Estimated by a model fitted to DFT

formula, symmetry, system, theory, remark, result
monoclinic hafnium(IV) oxide, -, complex formed by a hafnium-on-oxygen antisite defect and aluminum incorporated on the hafnium sublattice, estimated HSE06, shallow levels aren't counted, E(5+/3+) - E_VBM 2.35 eV
rutile SnO2, P42/mnm, Hf on Sn's site next to Li on Sn's site, surrogate HSE06, shallow levels aren't counted, E(-/2-) - E_VBM 1.47 eV
Y3Al5O12, Ia-3d, "S migration by the interstitial mechanism, garnet, charge +2", ML-HSE06, -, migration barrier 1.26 eV
2H-tungsten(IV) sulfide, #194, complex formed by lanthanum incorporated on the tungsten sublattice and carbon incorporated on the sulfur sublattice, estimated HSE06, shallow levels aren't counted, E(+/0) - E_VBM 0.22 eV
2H-tungsten(IV) selenide, -, complex formed by oxygen incorporated on the selenium sublattice and germanium incorporated on the tungsten sublattice, ML-predicted HSE06, -, Eb for Ge_W× + O_Se× ⇌ (Ge_W-O_Se)× (energy cost of separating the pair) 0.02 eV
rhombohedral lithium metatantalate, #161, "diffusion of interstitial zirconium, net charge +4", surrogate r2SCAN, -, migration barrier 3.32 eV
zincblende boron monoarsenide, #216, "diffusion of interstitial titanium, doubly positive", ML-HSE06, -, migration barrier 2.56 eV
C-type yttrium sesquioxide, -, complex formed by antimony incorporated on the yttrium sublattice and aluminum incorporated on the yttrium sublattice, ML-estimated HSE06, shallow levels aren't counted, E(2+/0) - E_VBM 3.25 eV
sapphire (aluminum(III) oxide), -, complex formed by interstitial iron and interstitial copper, ML-predicted HSE06, shallow levels aren't counted, E(5+/4+) - E_VBM 1.05 eV
rocksalt magnesium monoxide, -, complex formed by a vacancy on the oxygen sublattice and phosphorus incorporated on the oxygen sublattice, ML-estimated HSE06, shallow levels aren't counted, E(2+/+) - E_VBM 2.02 eV
zincblende gallium monoarsenide, #216, complex formed by zinc incorporated on the gallium sublattice and titanium incorporated on the gallium sublattice, ML-HSE06, shallow levels aren't counted, E_CBM - E(0/-) 0.38 eV
β-gallium sesquioxide, #12, complex formed by interstitial lithium and niobium incorporated on the gallium sublattice, ML-estimated HSE06, shallow levels aren't counted, E(2+/+) - E_VBM 3.15 eV
SiC, F-43m, "Y migration by the vacancy mechanism, 3C, on C's site, paired with a vacancy of C, charge +1", ML-estimated r2SCAN, -, migration barrier 6.32 eV
monoclinic zirconium(IV) oxide, #14, "zirconium-vacancy-assisted migration of zirconium-site iron, triply negative", estimated r2SCAN, -, migration barrier 2.73 eV
hafnium zirconate (HfZrO₄), #7, "complex formed by a vacancy on the oxygen sublattice and arsenic incorporated on the oxygen sublattice, compositionally ordered alloy", estimated HSE06, -, Eb for Fermi energy at the conduction band edge (energy cost of separating the pair) 0.6 eV
romarchite (tin(II) oxide), -, complex formed by interstitial nitrogen and yttrium incorporated on the tin sublattice, ML-estimated HSE06, -, Eb for Y_Sn• + Nᵢ• ⇌ (Y_Sn-Nᵢ)•• (energy cost of separating the pair) 0.15 eV
rutile (titanium(IV) oxide), -, complex formed by zinc incorporated on the titanium sublattice and phosphorus incorporated on the oxygen sublattice, estimated HSE06, -, Eb for neutral pair from neutral constituents (energy cost of separating the pair) 3.78 eV
tetragonal strontium titanium trioxide, #140, complex formed by tungsten incorporated on the strontium sublattice and aluminum incorporated on the strontium sublattice, estimated HSE06, -, Eb for Al_Sr× + W_Sr′ ⇌ (Al_Sr-W_Sr)′ (energy cost of separating the pair) 0.26 eV
bixbyite diindium trioxide, #206, "diffusion of interstitial molybdenum, net charge +6", ML-r2SCAN, -, migration barrier 1.72 eV
zincblende SiGe, #216, "complex formed by interstitial copper and fluorine incorporated on the germanium sublattice, compositionally ordered alloy", estimated HSE06, shallow levels aren't counted, E(0/-) - E_VBM 0.98 eV
BeO, P63mc, "As migration by the vacancy mechanism, wurtzite, on O's site, paired with a vacancy of O, charge -1", ML-predicted r2SCAN, -, migration barrier 4.96 eV
α-quartz silicon(IV) oxide, #154, complex formed by zirconium incorporated on the silicon sublattice and yttrium incorporated on the silicon sublattice, ML-estimated HSE06, -, Eb for Y_Si• + Zr_Si× ⇌ (Y_Si-Zr_Si)• (energy cost of separating the pair) 0.74 eV
BN, F-43m, "Sb on B's site next to interstitial vanadium (V, which isn't a vacancy)", estimated HSE06, shallow levels aren't counted, E(+/0) - E_VBM 4.18 eV
wurtzite GaN, P63mc, Sc on Ga's site next to interstitial Mn, surrogate HSE06, -, Eb for neutral pair from neutral constituents (energy cost of separating the pair) 0.35 eV
diamond-cubic germanium, #227, complex formed by tellurium on a lattice site and phosphorus on a lattice site, ML-predicted HSE06, shallow levels aren't counted, E(2+/+) - E_VBM 0.15 eV
cubic Sc2O3, Ia-3, N on O's site next to Se on O's site, estimated HSE06, shallow levels aren't counted, E(3+/+) - E_VBM 1.79 eV
bulk 2H-moly disulfide, #194, "diffusion of interstitial tungsten, doubly positive", ML-r2SCAN, -, migration barrier 1.28 eV
ZrSiO4, I41/amd, "Nb migration by the interstitial mechanism, zircon-type, charge +2", estimated r2SCAN, -, migration barrier 0.58 eV
zinc-blende AlAs, F-43m, Si on As's site next to interstitial C, estimated HSE06, -, Eb for Si_As′ + Cᵢ• ⇌ (Si_As-Cᵢ)× (energy cost of separating the pair) 1.06 eV
diamond cubic elemental silicon, -, complex formed by interstitial hydrogen and oxygen on a lattice site, estimated HSE06, -, Eb for Fermi energy at mid-gap (energy cost of separating the pair) 2.09 eV
hexagonal lanthanum sesquioxide, -, complex formed by interstitial nitrogen and sodium incorporated on the lanthanum sublattice, estimated HSE06, shallow levels aren't counted, E(+/0) - E_VBM 1.75 eV
disilicon dinitride oxide (Si₂N₂O), #36, complex formed by tin incorporated on the silicon sublattice and lithium incorporated on the silicon sublattice, estimated HSE06, -, Eb for Li_Si• + Sn_Si× ⇌ (Li_Si-Sn_Si)• (energy cost of separating the pair) 0.67 eV